A fitted model's guesses (not simulated directly)

AlSb2Te (P4/mmm) | ML-r²SCAN+rVV10 | ω_p: 7.40 eV
monoclinic RbNa₂Sr₆Os₃O₁₈ (No. 9) | ML-r2SCAN | ω_p: 0.27 eV
orthorhombic PrCuGa₄ (No. 63) | ML-r2SCAN | ω_p: 4.59 eV
FeGa2Al (P63/mmc) | ML-r2SCAN | ω_p: 2.64 eV
monoclinic Sr₂Ti₄Sb₃MoPd₅ (No. 5) | ML-r2SCAN | ω_p: 1.53 eV
cubic Al₆PtSc (No. 200) | ML-r2SCAN | ω_p: 4.00 eV
SrNi6Al6 (Immm) | ML-r2SCAN | ω_p: 3.67 eV
trigonal PdRh₂Te₆ (No. 162) | ML-r2SCAN | ω_p: 4.39 eV
orthorhombic BaLaGa₄ (No. 71) | ML-r2SCAN | ω_p: 2.63 eV
orthorhombic MgRh₅Sn₃ (No. 63) | ML-r2SCAN | ω_p: 3.02 eV
monoclinic Sc₃Ni₄Ga₂ (No. 12) | ML-r2SCAN | ω_p: 3.68 eV
Ta7Al (Pm-3) | ML-r2SCAN | ω_p: 3.28 eV
trigonal HfTaMn₄ (No. 164) | ML-r2SCAN | ω_p: 1.77 eV
tetragonal Ta₆VW (No. 139) | ML-r2SCAN | ω_p: 4.90 eV
monoclinic Ca₂Au₇Ga₂ (No. 12) | ML-r2SCAN | ω_p: 4.87 eV
Mg3Ta2FeAgSn (P21/m) | ML-r2SCAN | ω_p: 2.87 eV